These calculated values have been blurred a little, so none is exact.

Evaluating the binding energy Eb (Fermi level at the host's own trapped hole's level, energy cost of separating the pair) for Hf on Zr's site next to Nb on Zr's site in monoclinic ZrO2 (P21/c) with approximate HSE06 gives 0.26 eV.
Within approximate HSE06, the metastable E_CBM - E(+2/+1) for a H–N defect pair (H_i–N_O) in anatase (titanium(IV) oxide) comes to 0.93 eV.
With the approximate HSE06 + SOC functional, the valence band discontinuity ΔEv (positive if higher in Al0.375Ga0.625As) for the AlxGa1−xAs (x = 0.375)–AlxGa1−xAs (x = 0.9375) heterointerface on a (001) Al0.375Ga0.625As substrate works out to about 0.14 eV.
The φBp for ZrNi in contact with H-terminated diamond(110) (remark: this method failed its lab check), according to approximate r²SCAN with HSE06 band edges, is about 0.3 eV.
The value we adopt for the approximate HSE06 impurity segregation energy (interface minus bulk Si0.75Ge0.25) of Tl substituting for Ge or Si at the Si/Si0.75Ge0.25(001) interface (1.66×10¹⁴ per cm²) (remark: the alloy is an ordered stand-in) is about 0.01 eV.
For the energy barrier for migration along [0 1 0] of migration of the Na interstitial in ordered crystalline indium gallium zinc oxide (charge state +1), approximate r²SCAN yields about 0.7 eV.
Note that the approximate HSE06 + SOC E_seg (bulk → site) for the As-for-Ge substitution on the amorphous side of the Ti0.33(Si,Ge)0.67/Si0.5Ge0.5 junction (sample 2, site 5, local environment: 5 Ti, 1 Ge, 1 Si) is about -1.22 eV.
In approximate r²SCAN, the barrier to migration along the (0 0 1) plane associated with Al-vacancy-assisted migration of Al-site Sn in corundum aluminum(III) oxide (charge state -2) (remark: 1 of the search's elastic bands or relaxations gave no result, which could hide a lower path) is about 2.5 eV.
